# Estimates from a network trained on simulations for materials that may not exist (not simulated directly)

When rubidium triiodide(010) surface (Pnma, #62) is calculated with an ML model of the study of adsorption in HSE06+D4 (starting from r2SCAN+rVV10's structures), the adsorption energy of S by HSE06+D4 is 0.67 eV. When Ag(NH3)I (P21, #4) is calculated with ML-HSE, the electronic permittivity is 3.71. When the Sb_P defect in CdInPSe (R3m, #160) is calculated with ML-DD-RSH-CAM (remark: further charges may be stable), the transition level above valence band (0/-1) is 1.85 eV. When amorphous Te51N36Ta13 oxide is calculated with ML-r2SCAN+rVV10 (remark: a learned potential made the glass), the formation energy is -1.41 eV/atom. When the AlSb0.9375P0.0625–Sn0.03125Ge0.96875 heterointerface grown on Al0.0625Ga0.9375Sb(001) is calculated with ML-HSE06+SOC (remark: this method failed a lab check), the electron barrier from the first layer into the second is -1.15 eV. When I41/amd Sn(100) on P63/mmc V2AlC(0001), fit 2 is calculated with ML-r2SCAN+rVV10 (remark: this method failed a lab check), the work of separation is 3.37 J/m². When the neutral V_Te defect in YSb3Te6 (R3m, #160) (μ_Te at the Te-rich limit) is calculated with ML-r2SCAN+rVV10, the defect formation energy is 1.73 eV. When dilute-limit Y incorporation in delta-elemental chromium is calculated with ML-r²SCAN, the heat of solution from its element is 3.79 eV.